Q: What does ML-r2SCAN+rVV10 give for Hf2Zn3Sn3Pt4 (space group R-3m)?
A: The shear modulus is 41.7 GPa.

Q: What does ML-r²SCAN give for Fe3N7(411) (space group I4/mmm, no. 139)?
A: The surface energy γ is 0.42 J m⁻².

Task: estimate the ML-r2SCAN with HSE06 band edges result for Ti_Ga in Al3GaO6 (space group R-3, no. 148) (remark: further charges may be stable).
Answer: ε(0/-) − E_v 6.13 eV

Task: estimate the ML-r²SCAN result for Co and Hf on each other's sites in CoHfP (space group Pnma, no. 62) (charge: 0).
Answer: close anti-site pair energy 4.37 eV

Task: estimate the ML-r2SCAN+D4 result for Tl2CaCsHF5(320) (space group Pca2_1, no. 29).
Answer: surface energy γ 0.26 J m⁻²

Q: What does ML-r²SCAN give for Ag3Y3Sb4 (space group I-43d, no. 220)?
A: The formation enthalpy is -0.73 eV atom⁻¹.

Task: estimate the ML-r2SCAN+rVV10 with HSE06 band edges result for Si2N2O(010) with a Fe(110) overlayer.
Answer: n-type Schottky barrier 3.90 eV

Q: What does ML-r2SCAN+rVV10 give for Sc2GeTe4(40-1) (space group C2/m, no. 12) (from the bulk band edges)?
A: The IP is 4.95 eV.

Q: What does ML-r2SCAN with HSE06 band edges give for Al on Ge's site in ScGe3N5 (space group P21) (remark: further charges may be stable)?
A: The ε(0/-) − E_v is 0.77 eV.

Task: estimate the ML-r2SCAN with HSE06's shift result for amorphous Al82Hf18 oxynitride with 19% N (remark: a learned potential made the glass; this method failed a lab check).
Answer: estimated optical band gap E_g from the Tauc plot 4.75 eV

Q: What does ML-HSE06 with spin–orbit coupling give for Si0.90625Sn0.09375/Si0.75Ge0.25 on Si0.75Ge0.25(110) (remark: this method failed a lab check)?
A: The barrier height for holes going from Si0.90625Sn0.09375 to Si0.75Ge0.25 is 0.13 eV.

Task: estimate the ML-r2SCAN+rVV10 with HSE06 band edges result for the 1L Bi2Te3/CoSi2(110) interface (remark: this method failed a lab check).
Answer: n-type Schottky barrier -0.61 eV